Output of a DFT surrogate for possibly hypothetical materials (not simulated directly).

Q: What does ML-r²SCAN+rVV10 give for glassy zirconium aluminum lanthanum niobium oxide (Al/(Zr+Al+La+Nb) = 0.32, La/(Zr+Al+La+Nb) = 0.12, Nb/(Zr+Al+La+Nb) = 0.04) (remark: a learned potential made the glass)?
A: The mean cation coordination number is 5.97.

Q: What does ML-r²SCAN+rVV10 give for glassy La-Y-O (cation ratio La:Y = 66:34) (remark: a learned potential made the glass)?
A: The mean cation coordination number is 6.14.

Q: What does ML-r²SCAN+rVV10 give for amorphous Nb72Si28 oxynitride with 22% N (remark: a learned potential made the glass)?
A: The mean cation coordination number is 4.99.

Q: What does ML-r²SCAN+rVV10 give for glassy SiAlON (30.2 at.% Si, 9 at.% Al, 34.7 at.% O and 26.1 at.% N) (remark: a learned potential made the glass)?
A: The mean cation coordination number is 4.05.

Q: What does ML-r²SCAN+rVV10 give for amorphous Zn72In11Sn9S8 oxide (remark: a learned potential made the glass)?
A: The mean cation coordination number is 4.53.

Q: What does ML-r²SCAN+rVV10 give for amorphous Zr74Ti26 oxide (remark: a learned potential made the glass)?
A: The mean cation coordination number is 6.38.

Q: What does ML-r²SCAN+rVV10 give for amorphous As39Sn38Ge18Zr5 oxide (remark: a learned potential made the glass)?
A: The mean cation coordination number is 4.99.

Task: estimate the ML-r²SCAN+rVV10 result for glassy silicon aluminum germanium magnesium oxide (Al/(Si+Al+Ge+Mg) = 0.27, Ge/(Si+Al+Ge+Mg) = 0.1, Mg/(Si+Al+Ge+Mg) = 0.07) (remark: a learned potential made the glass).
Answer: mean cation coordination number 4.13

Task: estimate the ML-r²SCAN+rVV10 result for amorphous Sr65Ni35 oxide (remark: a learned potential made the glass).
Answer: mean cation coordination number 5.43

Q: What does ML-r²SCAN+rVV10 give for glassy niobium silicon bismuth oxide (Si/(Nb+Si+Bi) = 0.43, Bi/(Nb+Si+Bi) = 0.05) (remark: a learned potential made the glass)?
A: The mean cation coordination number is 4.76.

Task: estimate the ML-r²SCAN+rVV10 result for amorphous Y41Zr37La22 oxide (remark: a learned potential made the glass).
Answer: mean cation coordination number 6.41

Q: What does ML-r²SCAN+rVV10 give for glassy zirconium aluminum magnesium oxide (Al/(Zr+Al+Mg) = 0.3, Mg/(Zr+Al+Mg) = 0.18) (remark: a learned potential made the glass)?
A: The mean cation coordination number is 5.62.

Q: What does ML-r²SCAN+rVV10 give for amorphous La51Zn39B10 oxide (remark: a learned potential made the glass)?
A: The mean cation coordination number is 5.36.

Q: What does ML-r²SCAN+rVV10 give for glassy TeON (35.6 at.% Te, 50.9 at.% O and 13.5 at.% N) (remark: a learned potential made the glass)?
A: The mean cation coordination number is 4.30.

Q: What does ML-r²SCAN+rVV10 give for glassy SiZrBaON (28.8 at.% Si, 8.9 at.% Zr, 4.7 at.% Ba, 13.3 at.% O and 44.4 at.% N) (remark: a learned potential made the glass)?
A: The mean cation coordination number is 4.78.

Q: What does ML-r²SCAN+rVV10 give for amorphous Al72Ta19W9 oxide (remark: a learned potential made the glass)?
A: The mean cation coordination number is 4.89.